Throughout this document, values are a machine-learned model's estimates of what the named functional would produce, not calculations or measurements. Some random noise has been added.

The work of separation (relaxed, with the impurity staying on whichever surface gives the lower energy) that ML-r²SCAN assigns to Cr (110) on Fe2P-type Pd<sub>2</sub>Si (11-21) with 1.1e15 atoms/cm² of sulfur where the two meet (remark: not checked against measurements) is 0.6 J/m^2.
Within the ML-r²SCAN approximation, the segregation energy (best interface site versus semiconductor bulk, negative values favour pile-up) for vanadium at an interstitial site at the buried interface of Zr<sub>3</sub>Au-covered Si (110) (remark: an idealized interface) takes the value -2.2 eV.
Q: What is the ML-HSE06 incremental interstitial binding energy for one silver atom in an interstitial position trapped by the vacancy-dopant cluster Se2V in diamond-cubic Ge (Fd-3m) (remark: all defects neutral)? A: 2.75 eV.
Note that the ML-HSE06 binding energy (positive if they attract) (between neutral defects) for a vacancy of Al next to H on O's site in rhombohedral LaAlO3 (R-3c) is 1.9 eV.
The minimum segregation energy (interface minus semiconductor interior, at the most favourable site) that ML-r²SCAN assigns to a single aluminum atom replacing Ge sitting between the Mo<sub>3</sub>Ge (A15) film and the Ge (111) surface (remark: an idealized interface) is about -1.1 eV.
Applied to Cu (111) on ilmenite-type ZnTiO<sub>3</sub> (0001) with 1.1e15 carbon atoms per square centimetre where the two meet (remark: this method failed a lab check: a work of adhesion's change between two substrates), ML-r2SCAN+rVV10 gives the work of separation (relaxed, with the impurity staying on whichever surface gives the lower energy) as 0.75 J/m^2.
Estimated interstitial detachment energy (cost of moving the added interstitial far from the cluster, all species neutral) for a vacant site bordered by four Mg in substitutional positions in silicon-I with a single boron interstitial attached (ML-HSE06): 4.7 eV.
